Surrogate-model predictions

formula, functional, remark, result
CuPd(110) on B-terminated yttrium diboride (0001) (aluminium diboride structure), ML-predicted r2SCAN+rVV10, "this method has passed no lab check, and failed one on pairs that react", interfacial cleavage energy 4.66 J/m²
film of half-Heusler ThNiSn(110) on tetragonal barium titanate (110), ML-predicted r2SCAN+rVV10, -, work of separation (WoS) 1.66 J/m²
I41/amd Zr9S2(101) on P21/c MoO2(10-1), ML-predicted r2SCAN+rVV10, -, work of separation (WoS) 3.57 J/m²
film of fcc copper(100) on orthorhombic Ag₃Sn(001), ML-predicted r2SCAN+rVV10, -, work of separation (WoS) 2.43 J/m²
film of hexagonal ruthenium(101̄0) on δ-UO₃(100), ML-predicted r2SCAN+rVV10, this method failed a lab check: work of separation, work of separation (WoS) 1.82 J/m²
film of fluorite calcium fluoride (110) on monoclinic lead sesquioxide (100), ML-predicted r2SCAN+rVV10, -, work of separation (WoS) 1.06 J/m²
film of tetragonal tin(101) on trigonal CaCd₂As₂(0001), ML-predicted r2SCAN+rVV10, this method failed a lab check: work of separation, work of separation (WoS) 0.72 J/m²
film of monoclinic Ni₃Sn₄(201̄) on hexagonal cadmium sulfide (101̄0), ML-predicted r2SCAN+rVV10, this method failed a lab check: work of separation, work of separation (WoS) 1.1 J/m²
film of tetragonal tungsten disilicide (001) on A15 trichromium silicide (111), ML-predicted r2SCAN+rVV10, -, work of separation (WoS) 4.99 J/m²
film of Heusler Co₂FeSi(110) on bcc tungsten(110), ML-predicted r2SCAN+rVV10, -, work of separation (WoS) 5.03 J/m²
film of cubic TmAu(100) on cubic PdCu₃(100), ML-predicted r2SCAN+rVV10, -, work of separation (WoS) 3.48 J/m²
film of rhombohedral antimony(0001) on cubic cesium hexachlorostannate (111), ML-predicted r2SCAN+rVV10, this method failed a lab check: work of separation, work of separation (WoS) 0.23 J/m²